Estimates for ideal, clean interfaces

P42/mnm TiO2(110) on P42/mnm ZnF2(110)
functional: ML-r²SCAN+rVV10
work of separation (WoS): 0.49 J m-2

AuZn(100)/Cr5B3(112) junction
functional: ML-r²SCAN+rVV10
work of separation (WoS): 3.64 J m-2

Cr3Si(111)/KCl(110) junction
functional: ML-r²SCAN+rVV10
remark: this method failed a lab check: work of separation
work of separation (WoS): 0.69 J m-2

Cmcm BaPd(010) on Cmcm YSi(111)
functional: ML-r²SCAN+rVV10
work of separation (WoS): 0.99 J m-2